Learned estimates of DFT results for real and hypothetical materials.

ML-r²SCAN run on Sc3RuZn2 [P4/mmm] finished: mean sound speed = 3.45 km/s